{"compound": "orthorhombic Ca3Nb9SnSe12O4", "space_group": "Pmmm", "method": "ML-r2SCAN", "plasma energy [eV]": 1.78}